Rough figures, taken from calculations and perturbed at random

Task: estimate the approximate HSE06 result for Al substituting for Ti paired with a F_O substitution in anatase TiO2.
Answer: position of the +1/0 level above the VBM 1.42 eV

Task: estimate the approximate HSE06 result for substitutional Mg on the Hf site next to an interstitial Li atom in monoclinic HfO2 (remark: at or just beyond a band edge in HSE06).
Answer: -1/-2 level, VBM-referenced 5.71 eV